Q: What does ML-r²SCAN+rVV10 give for bilayer Cr2AgS4 (remark: this method failed a lab check)?
A: The W_sep is 0.452 J/m^2.

Task: estimate the ML-DD-RSH-CAM result for O vacancy in AlPO4 [P-42c] (remark: further charges may be stable).
Answer: (+1/0) level relative to the valence band maximum 4.16 eV

Task: estimate the ML-r2SCAN result for Ti2Pd3 on O-terminated diamond(001).
Answer: interface energy -4.45 J/m^2

Q: What does ML-r²SCAN+rVV10 give for BeCdHgS4Sr [P4/nbm, No. 125]?
A: The predicted energy gap is 1.71 eV.

Task: estimate the ML-HSE06 result for the (101) surface of CuZn2GaO4 [I-42m] (from the bulk band edges).
Answer: VBM depth below vacuum 5.95 eV

Task: estimate the ML model of the study of a defect (r²SCAN+rVV10, against HSE06's band edges) result for a Nb_Ce center in CeK3Sc3Se8 [R-3m, No. 166] (remark: further charges may be stable).
Answer: mid-gap defect formation energy in the most favourable chemical-potential limit 0.30 eV

Q: What does ML-r2SCAN give for BiBr2LaO2 [Pmma, No. 51]?
A: The electronic part of the relative permittivity at the r²SCAN level is 4.76.

Task: estimate the ML-r²SCAN+rVV10 with HSE06 band edges result for Cr on Cd's site in Cd2SeS [P3m1] (remark: further charges may be stable).
Answer: (+1/0) level relative to the valence band maximum 0.79 eV

Task: estimate the ML-r²SCAN+rVV10 with HSE06 band edges result for the Pnma Sr2Si(100)/Immm LiC(101) heterojunction.
Answer: VBO (Sr2Si relative to LiC) 3.88 eV

Q: What does ML-r²SCAN+rVV10 with HSE06 band edges give for the F-43m AlAs(110)/P4mm BaTiO3(100) heterojunction, coincidence cell 2?
A: The VBO (AlAs relative to BaTiO3) is 2.65 eV.

Q: What does ML-r²SCAN+rVV10 with HSE06 band edges give for P42/mnm CoGa3(001) on Fm-3m LaP(100) (remark: this method failed a lab check)?
A: The Schottky barrier Φn is -0.36 eV.

Q: What does ML-r2SCAN give for amorphous Al-Ti-O-N (cation ratio Al:Ti = 74:26, N/(N+O) = 0.37) (remark: a learned potential made the glass)?
A: The form. energy is -2.35 eV atom⁻¹.